Surrogate-model predictions

According to estimated r2SCAN+rVV10, Pm-3m LaCd(110) on Pm-3m CuAu3(111) has a work of separation of 2.5 J/m². According to estimated r2SCAN+rVV10, a cubic ZnS(100)/orthorhombic La3TaO7(100) stack has a work of separation of 1.7 J/m². According to estimated r2SCAN+rVV10, a cubic CoSi(100)/cubic Pt(100) stack has a work of separation of 4.3 J/m². According to estimated r2SCAN+rVV10, an orthorhombic Ta3N5(110)/rhombohedral MgTiO3(01-12) stack has a work of separation of 1.5 J/m².